Surrogate-model predictions

[estimated HSE06] zinc-blende InP, complex of N at a P site and Y at an In site: pair binding energy for a Fermi level at mid-gap = 0.39 eV
[surrogate HSE06] α-quartz SiO2, nearest-neighbor pair of interstitial Na and substitutional Mg on the Si sublattice (remark: shallow levels aren't counted): thermodynamic charge transition level (+1/0) from the valence band = 1.46 eV
[ML-predicted HSE06] Hf0.5Zr0.5O2 in hafnia's polar orthorhombic form, with Hf and Zr in alternate (001) planes, Ag on Zr's site next to Al on Hf's site (remark: shallow levels aren't counted): (0/-1) level measured from the valence band maximum = 1.02 eV
[ML-predicted HSE06] β-Ga2O3 [C2/m], complex of a Ta atom occupying a Ga site and an O_i interstitial (remark: shallow levels aren't counted): charge transition level (+2/0) below the conduction band minimum = 2.15 eV
[surrogate HSE06] CaF2 [Fm-3m], F_Ca-Sn_Ca pair (remark: shallow levels aren't counted): -2/-3 level, VBM-referenced = 6.59 eV
[surrogate HSE06] θ-Al2O3, Ga_Al-Zr_Al pair: reaction energy gain for Ga_Al(0) + Zr_Al(+1) → Ga_Al–Zr_Al(+1) = 0.02 eV
[ML-predicted HSE06] HfSiO4, B on interstitial sites, q = +1, zircon-type: long-range migration barrier = 1.22 eV
[surrogate HSE06] wurtzite ZnO [P63mc], H_i-Zn_i pair (remark: shallow levels aren't counted): +3/+1 level, VBM-referenced = 2.21 eV
[ML-HSE06] wurtzite GaN, Cl in place of one N atom paired with a Be interstitial (remark: shallow levels aren't counted): thermodynamic charge transition level (+4/+2) from the valence band = 2.02 eV
[estimated HSE06] bixbyite In2O3, La on In's site next to interstitial K: fixed-charge binding energy (q = +1) = 0.1 eV
[surrogate HSE06] bulk 2H-WSe2, As on interstitial sites in the 0 charge state: migration enthalpy = 0.89 eV
[estimated HSE06] 4H-SiC, complex of a Cr atom at an interstitial site and a F interstitial: stabilization energy of the pair in Cr_i(0) + F_i(-1) → Cr_i–F_i(-1) = 0.64 eV
[ML-HSE06] SiGe, ordered as zinc blende (the real alloy is random), As_Ge-V_Ge pair: binding energy (attraction positive) for As_Ge(+1) + v_Ge(-3) → As_Ge–v_Ge(-2) = 1.13 eV
[ML-HSE06] wurtzite BeO, nearest-neighbour configuration of the Ti-on-Be substitution and a single Mg atom replacing Be: binding energy (positive if they attract) (between neutral defects) = 0.34 eV
[surrogate r2SCAN] TiSi2, vacancy-mediated Bi_Si (V_Si partner), C54: migration enthalpy = 1.42 eV
[estimated HSE06] 2H-AlN, W_Al substitutional defect directly beside the Al vacancy: defect-pair binding energy for W_Al(+1) + v_Al(-2) → W_Al–v_Al(-1) = 2.99 eV